Crystal, Symmetry, Functional, Estimated band gap [eV]
PtCu2Sb2, P4/nmm, ML-r2SCAN+rVV10, 0.0
Ra3La3Te11Pb2Au3, P1, ML-r2SCAN+rVV10, 1.2
BaAg23CoNi7F48, P-1, ML-r2SCAN+U, 0.0
Co2Cu2Pd11Se11, I4/m, ML-r²SCAN, 0.0
Fr2KGaSb2, Ibam, ML-r2SCAN+rVV10, 0.8
Fr3Cs9I4F8, P1, ML-r2SCAN+rVV10, 4.3
BiOsSe, P2_1/c, ML-r²SCAN, 0.7
Ba2RhN, I-42d, ML-r2SCAN+rVV10, 0.0